Surrogate-model predictions

Task: estimate the ML-estimated HSE06 result for the C_Al-Sn_Al complex in α-Al2O3.
Answer: binding energy (positive if they attract) (C_Al(+1) + Sn_Al(+1) → C_Al–Sn_Al(+2)) 0.37 eV

Task: estimate the estimated HSE06 result for the 1NN complex of Sc occupying one Hf site with an extra Co atom between lattice sites in monoclinic HfO2 (space group P21/c) (remark: shallow levels aren't counted).
Answer: energy of the 0/-1 transition above the valence band top 4.32 eV

Task: estimate the ML-HSE06 result for Ca on Ga's site next to Y on Ga's site in wurtzite GaN (space group P63mc) (remark: shallow levels aren't counted).
Answer: depth of the 0/-1 level below the CBM 2.65 eV

Q: What does ML-predicted HSE06 give for a Sr_Zr substitution beside a P_O substitution in monoclinic ZrO2 (remark: shallow levels aren't counted)?
A: The ε(+1/0) above the valence band maximum is 2.91 eV.

Task: estimate the surrogate HSE06 result for the F_i defect next to a vacancy on the In sublattice in zinc-blende InP.
Answer: association energy for v_In(-1) + F_i(-1) → v_In–F_i(-2) 0.9 eV

Q: What does ML-estimated HSE06 give for vacancy-assisted S on C sites (with V_C) in charge state -2 in 4H-SiC?
A: The rate-limiting migration barrier is 4.09 eV.

Task: estimate the surrogate HSE06 result for substitutional Sr on the Al site immediately neighbouring substitutional Sr on the Al site in B3 AlAs (remark: shallow levels aren't counted).
Answer: transition level for +1/0 relative to the VBM 0.33 eV

Q: What does ML-estimated HSE06 give for Pd on Si's site next to interstitial Na in diamond cubic Si (space group Fd-3m)?
A: The binding energy at E_F = mid-gap is 0.29 eV.